ML-HSEsol gives AuMgTeI [Pmc2₁] (remark: without LO-TO splitting) a maximum zone-center phonon frequency (no LO-TO splitting) of 291 cm-1. ML-r2SCAN meta-GGA predicts that Nb₂Lu₃Na₃K₃SbO₁₅ [P6₃/mcm] (remark: without LO-TO splitting) has a maximum zone-center phonon frequency (no LO-TO splitting) of 830 cm-1.